Values estimated by a neural network (not simulated directly)

[ML-DFT (r2SCAN)] amorphous SiO2/HfO2 with an oxide layer of 75% V and 25% Ba (remark: a learned potential made the glass; this method failed a lab check; the HfO2 is largely crystalline): threshold voltage shift = -0.594 V
[ML-r2SCAN+rVV10] Ta(110) on SnO(001) (litharge structure) (remark: this method failed a lab check): ideal work of separation = 1.67 J/m²
[ML-r2SCAN+rVV10 with HSE06 band edges] Cu(111) coating on PbF2(110) (fluorite structure): n-type Schottky barrier = 2.46 eV
[an ML model of the study of adsorption in HSE06 (starting from r2SCAN's structures)] Au3BaNi4(110) surface (space group P4/mmm): ΔE_S* (HSE06) = -2.04 eV
[ML-DFT (r2SCAN)] Ni2WO5 (space group C2/m), single Ni ↔ W site swap, charge: 0: formation energy of a pair of neighbouring anti-site defects = 4.07 eV
[ML-DFT (r2SCAN)] Y2WO4(TeO3)2(100) surface (space group C2/c): γ_surf = 0.57 J/m²
[ML-DFT (r2SCAN)] Y24.9Ti10.4Ta1.9O62.8 glass (remark: a learned potential made the glass): formation energy per atom = -3.38 eV atom⁻¹
[ML-r2SCAN+rVV10] Rh8Ge (space group I4/mmm), (110) surface: γ_surf = 2.43 J/m²